Approximate values: calculated results with some random noise added.

Note on migration of the Sb$_{\mathrm{Ge}}$–V$_{\mathrm{Ge}}$ pair in germanium (Ge) (2- charge state, unpaired electrons: 1) (remark: At the lowest form or the saddle a carrier is only weakly bound, and spreads over much of the supercell; The program warned of excitonic_instability at the lowest form or on the highest hop, so an electronic state may not be the lowest): energy of the highest saddle point for an impurity jump with approximate r2SCAN meta-GGA is 0.04 eV.
Approximate r2SCAN+rVV10 with HSE06 band edges predicts the conduction band step from ZnPS$_{3}$ to PtSe$_{2}$ for the 2D heterostructure PtSe$_{2}$/ZnPS$_{3}$ to be -0.27 eV.
For the 2D heterostructure PtTeSe/MoSeS, approximate r2SCAN+rVV10 with HSE06 band edges gives the conduction band step from MoSeS to PtTeSe as about -0.3 eV.
The E$_{rel}$ (lowest found at r = 4.44 Å, q = +2, zero at the nearest pair) that approximate r2SCAN meta-GGA assigns to a pair made of a Cl substitutional on S and a Cl substitutional on S in 2H-molybdenum disulfide (remark: Cl_S–Cl_S(+2) has its parts in two layers) is 0.52 eV.
We report the approximate r2SCAN meta-GGA free energy of grain boundary segregation for Li-doped Ru at 700 K as -0.6 eV.
As for P in place of As at the interface of Al0.5Ga0.5As on GaAs(001) (1.56×10¹⁴ per cm²), the bulk-to-interface segregation energy ΔE$_{seg}$ (Al$_{0.5}$Ga$_{0.5}$As bulk reference) with approximate r2SCAN meta-GGA comes out at about 0.05 eV.
The binding energy E$_{b}$ (Sc$_{\mathrm{Hf}}$ (q = +1) + Si$_{\mathrm{Hf}}$ (q = +1) → (Sc$_{\mathrm{Hf}}$-Si$_{\mathrm{Hf}}$) (q = +2), isolated defects minus complex) that approximate r2SCAN meta-GGA assigns to a pair made of a Sc substitutional on Hf and a Si substitutional on Hf in o-hafnium oxide (Pca2$_{1}$) (remark: the host may rearrange around Sc_Hf–Si_Hf(+2); the host may rearrange around Sc_Hf(+1)) is about -0.34 eV.
The entry for Ta$_{\mathrm{i}}$ diffusion in bixbyite indium oxide (5+ charge state) (remark: In r2SCAN a form with the displaced host atom further from the guest, or the host further rearranged, lies up to 1.2 eV below the lowest compact form) records the approximate HSE06 hybrid DFT migration energy (E$_{m}$) for three-dimensional transport as 1.51 eV.
If you need the conduction band step from ScNbO$_{4}$ to C for the cubic C(100)/monoclinic ScNbO$_{4}$(010) heterojunction, approximate r2SCAN+rVV10 with HSE06 band edges gives 3.18 eV.
According to approximate HSE06 (VASP, unrelaxed), the segregation energy with respect to a bulk site for As substituting for Si in plane 3 (site 3, 4 Si neighbors) at the a-Y$_{0.33}$Si$_{0.67}$/Si interface, sample 4 equals 0.10 eV.
Modelling substitutional Zn on Ge or Si sites at the Si$_{0.5}$Ge$_{0.5}$/Si(111) interface (1.95×10¹⁴ per cm²) (remark: the alloy is an ordered stand-in) with approximate r2SCAN meta-GGA, one finds that the energy on the Si site in the first atomic layer of Si$_{0.5}$Ge$_{0.5}$ relative to the main interface site is about 0.03 eV.
